# Predictions of a model fitted to DFT for possibly hypothetical materials (not first-principles results)

| Compound | Symmetry | Functional | Result |
|---|---|---|---|
| In0.4375Ga0.5625P0.3125Sb0.6875/In0.25Al0.75As0.25Sb0.75 heterostructure, strained to InAs0.6875Sb0.3125 (001) | - | ML-HSE06 + SOC | predicted bandgap of In0.4375Ga0.5625P0.3125Sb0.6875 0.280 eV |
| AgIr | P321 | ML-r2SCAN | unsigned degree of spin polarisation at EF 3.2 % |
| Ag3TeSe2S4N2 | P-4 | ML-r2SCAN+rVV10 | single-crystal elastic constant C33 35 GPa |
| triclinic Sr4Ge2Te3SeO4 | P-1, no. 2 | ML-r2SCAN+rVV10 | phonon free energy at 600 K -152 meV/atom |